Estimates for ideal, clean interfaces

## ScAlN2(010) [wurtzite (10-10)] on top of HfO2(001) [Pbca]
surrogate r2SCAN+rVV10 results
work of separation W_sep: 2.35 J/m^2

## CuTe(001) on top of Na(100)
surrogate r2SCAN+rVV10 results
work of separation W_sep: 1 J/m^2